Machine-learning estimates, not calculations

monoclinic ZrSe3 (001) deposited on tetragonal CaHI (001) by ML-predicted r²SCAN+rVV10 → W_sep 0.21 J/m^2